Estimated by a model fitted to DFT

Within ML-estimated r2SCAN+rVV10, Ho(0001) deposited on AcH₂(111) is found to have a work of interfacial separation of 1.7 J/m². the Cd(0001)–W-terminated CuAl2-structured W₂B(001) interface was studied in ML-estimated r2SCAN+rVV10 (remark: this method has passed no lab check, and failed one on pairs that react), where its work of separation (WoS) equals 2.62 J/m². Within ML-estimated r2SCAN+rVV10, fcc Co(111) deposited on tetragonal HfO₂(001) (remark: this method failed a lab check: work of separation) is found to have a work of interfacial separation of 1.42 J/m². Fm-3m Cu(111) on P-3m1 ZrTe2(0001) was studied in ML-estimated r2SCAN+rVV10, where its work of interfacial separation equals 1.15 J/m². Cmcm FeAl6(001) on Fm-3m Cs2PbCl6(111) was studied in ML-estimated r2SCAN+rVV10 (remark: this method failed a lab check: work of separation), where its work of interfacial separation equals 1.88 J/m². Within ML-estimated r2SCAN+rVV10, the NiAl(110)–orthorhombic perovskite-structured LaInO₃(001) interface (remark: this method failed a lab check: a work of adhesion's change between two substrates) is found to have a work of separation (WoS) of 2.01 J/m². Within ML-estimated r2SCAN+rVV10, Nb(110) on TiAl-ended Ti3AlN(001) (antiperovskite structure) (remark: this method has passed no lab check, and failed one on pairs that react) is found to have a work of separation (WoS) of 3.45 J/m². Within ML-estimated r2SCAN+rVV10, Bi₄Se₃(0001) deposited on Ti₃Al(0001) is found to have a work of interfacial separation of 2.65 J/m². BaI₂(001) deposited on FeAs₂(010) was studied in ML-estimated r2SCAN+rVV10, where its work of interfacial separation equals 0.41 J/m². Mo₂GaC(0001) deposited on AlGaN₂(010) [wurtzite (10-10)] was studied in ML-estimated r2SCAN+rVV10 (remark: this method failed a lab check: work of separation), where its work of interfacial separation equals 3.82 J/m². Cu(100) deposited on BaMoO₄(001) was studied in ML-estimated r2SCAN+rVV10 (remark: this method failed a lab check: work of separation), where its work of interfacial separation equals 0.74 J/m². ScNiBi(100) deposited on CdSiAs₂(101) was studied in ML-estimated r2SCAN+rVV10, where its work of interfacial separation equals 1.18 J/m². Within ML-estimated r2SCAN+rVV10, Pd₄S(001) deposited on TlCl(100) (remark: this method failed a lab check: work of separation) is found to have a work of interfacial separation of 1.07 J/m². bcc W(110) deposited on W₂C(111) was studied in ML-estimated r2SCAN+rVV10, where its work of interfacial separation equals 5.3 J/m². Cu₃Al(021) deposited on KH(100) was studied in ML-estimated r2SCAN+rVV10 (remark: this method failed a lab check: work of separation), where its work of interfacial separation equals 1.08 J/m². MgAu(111) deposited on OsAl₂(001) was studied in ML-estimated r2SCAN+rVV10 (remark: this method failed a lab check: work of separation), where its work of interfacial separation equals 2.51 J/m². Pt(100) deposited on Ag₂BaGeS₄(110) was studied in ML-estimated r2SCAN+rVV10 (remark: this method failed a lab check: work of separation), where its work of interfacial separation equals 1.86 J/m². Within ML-estimated r2SCAN+rVV10, Fd-3m HfMo2(100) on P63mc ZnO(10-10) (remark: this method failed a lab check: work of separation) is found to have a work of interfacial separation of 2.94 J/m². Within ML-estimated r2SCAN+rVV10, Ti(10-11) deposited on La₂O₂S(0001) (remark: this method failed a lab check: work of separation) is found to have a work of interfacial separation of 1.96 J/m². P63/mmc Be(0001) on Pbcn FeAl3Si2(001) was studied in ML-estimated r2SCAN+rVV10, where its work of interfacial separation equals 2.32 J/m². Within ML-estimated r2SCAN+rVV10, Pm-3m ZrRu(110) on I4/mmm WSi2(110) is found to have a work of interfacial separation of 4.21 J/m². Within ML-estimated r2SCAN+rVV10, ThNi₂(0001) deposited on NbO(100) is found to have a work of interfacial separation of 4.19 J/m². Within ML-estimated r2SCAN+rVV10, P4/mbm V3B2(100) on R-3m RbNdSe2(10-14) (remark: this method failed a lab check: work of separation) is found to have a work of interfacial separation of 1.64 J/m². Within ML-estimated r2SCAN+rVV10, I41md NbAs(101) on R-3m AgScO2(01-12) (remark: this method failed a lab check: work of separation) is found to have a work of interfacial separation of 1.5 J/m².